Estimated by a model fitted to DFT

Task: estimate the ML-predicted r²SCAN+rVV10 result for cubic CoGa(110)/cubic SrPd2(100).
Answer: work of separation 2.55 J/m²

Q: What does ML-predicted r²SCAN+rVV10 give for cubic LuMg(111)/trigonal La2O3(0001) (remark: this method failed a lab check: work of separation)?
A: The work of separation is 1.55 J/m².

Q: What does ML-predicted r²SCAN+rVV10 give for trigonal Ni2In3(0001)/B2 ErMg(111)?
A: The work of separation is 2.78 J/m².

Task: estimate the ML-predicted r²SCAN+rVV10 result for trigonal MgO2H2(0001)/hexagonal Na3Sb(10-10).
Answer: work of separation 0.39 J/m²

Q: What does ML-predicted r²SCAN+rVV10 give for orthorhombic V3B4(001)/rhombohedral HgIn(10-14)?
A: The work of separation is 2.7 J/m².

Q: What does ML-predicted r²SCAN+rVV10 give for cubic TiN(100)/tetragonal PbF4(001) (remark: this method failed a lab check: work of separation)?
A: The work of separation is 2.74 J/m².

Q: What does ML-predicted r²SCAN+rVV10 give for Pm-3m LaZn(111) on Fm-3m ZrN(100)?
A: The work of separation is 1.87 J/m².

Q: What does ML-predicted r²SCAN+rVV10 give for Rh(001) in contact with TaN-terminated TaN(0001) (ε-TaN structure) (remark: this method has passed no lab check, and failed one on pairs that react)?
A: The work of separation is 3.25 J/m².

Task: estimate the ML-predicted r²SCAN+rVV10 result for trigonal La2O3(0001)/α-AlAsO4(0001).
Answer: work of separation 1.34 J/m²

Task: estimate the ML-predicted r²SCAN+rVV10 result for Cmcm ScSi(111) on Fm-3m TaN(100).
Answer: work of separation 2.32 J/m²

Task: estimate the ML-predicted r²SCAN+rVV10 result for β-Mn-type Mo3Al2C(100)/cubic ZrRu(100).
Answer: work of separation 4.81 J/m²

Task: estimate the ML-predicted r²SCAN+rVV10 result for AlB2-type YbSi2(11-20)/rutile IrO2(101).
Answer: work of separation 3.24 J/m²

Task: estimate the ML-predicted r²SCAN+rVV10 result for rhombohedral Sr2NBr(10-11)/monoclinic Bi2O3(010).
Answer: work of separation 0.46 J/m²

Task: estimate the ML-predicted r²SCAN+rVV10 result for Fm-3m ZrO2(110) on Fd-3m Lu2Ti2O7(110).
Answer: work of separation 1.96 J/m²

Task: estimate the ML-predicted r²SCAN+rVV10 result for tetragonal Mo3B2(100)/cubic AlAs(110) (remark: this method failed a lab check: work of separation).
Answer: work of separation 2.62 J/m²

Task: estimate the ML-predicted r²SCAN+rVV10 result for tetragonal Ir3Si(101)/hexagonal BeO(0001)A (remark: this method failed a lab check: work of separation).
Answer: work of separation 2.02 J/m²